Estimates for ideal, clean interfaces

Compound; Functional; Work of separation [J/m²]
F-43m ScAuSn (100) on a P6_3cm YInO3 (10-10) substrate; surrogate r2SCAN+rVV10; 2.22